Rough figures, taken from calculations and perturbed at random.

The table lists the approximate DFT-HSE06 metastable (-/2-) defect level above the top of the valence band for a N–H defect pair (N_O–H_i) in alpha-Al2O3 (R-3c, No. 167) as 5.77 eV.
As for a C–Ge defect pair (C_O–Ge_Si) in alpha-quartz O2Si (remark: C_O–Ge_Si can rearrange into a lower defect), the metastable (+/0) defect level above the top of the valence band with approximate DFT-HSE06 comes out at about 2.5 eV.
Evaluating the metastable (+/0) defect level above the top of the valence band for a Ca–vacancy defect pair (Ca_Hf–V_O) in monoclinic HfO2 (P21/c, No. 14) with approximate PBE0 gives about 1.21 eV.
Here the metastable (3+/2+) defect level above the top of the valence band for Si on Al's site next to a vacancy of N in wurtzite AlN (P63mc) is given by approximate DFT-r2SCAN as about 0.3 eV.
Within approximate DFT-r2SCAN, the metastable (2+/+) defect level above the top of the valence band for S on P's site next to Te on P's site in zinc-blende GaP (F-43m) comes to about 1.39 eV.
